Estimated by a model fitted to DFT

{"formula": "2H-WSe2", "sg": "P63/mmc", "case": "As on Se's site next to interstitial N", "xc": "ML-HSE06", "association energy (energy cost of separating the pair) for EF at the VBM [eV]": 1.1}